Rough figures, taken from calculations and perturbed at random.

The approximate r2SCAN value of the (−2/−1) double acceptor level above the valence band for a H–La defect pair (H_i–La_Ca) in fluorite CaF2 (remark: the host may rearrange around La_Ca–H_i(-1); the host may rearrange around La_Ca–H_i(-2)) is about 8.46 eV.
For a Hf–C defect pair (Hf_Al–C_N) in wurtzite AlN (No. 186), we find the approximate PBE0 (−1/0) acceptor level above the valence band to be 6.6 eV.
Approximate HSE06 predicts the (+1/+2) double donor level above the valence band for a Nb–Mg defect pair (Nb_Ti–Mg_Ti) in anatase TiO2 (remark: the host may rearrange around Mg_Ti–Nb_Ti(+2); the host may rearrange around Mg_Ti–Nb_Ti(+1)) to be 0.62 eV.
The (−1/0) acceptor level above the valence band for Hf at the Al position in α-Al2O3, according to approximate r2SCAN, is 6.22 eV.
In approximate PBE0, the (0/+1) donor level above the valence band associated with a vacancy–Ti defect pair (V_O–Ti_Zr) in m-ZrO2 is about 4.6 eV.
We consider an O–C defect pair (O_i–C_i) in 4H-SiC (No. 186), for which the approximate HSE06 (0/+1) donor level above the valence band is about 1.9 eV.
Density functional theory with approximate PBE0 puts the (−2/0) transition level above the valence band for a Sn–Nb defect pair (Sn_Hf–Nb_Hf) in baddeleyite-type HfO2 at 5.30 eV.
In the case of a vacancy–Be defect pair (V_Al–Be_Al) in zinc-blende AlAs (No. 216) (remark: Be_Al–v_Al can rearrange into a lower defect), the (−3/−2) triple acceptor level above the valence band from approximate HSE06 is 1.7 eV.
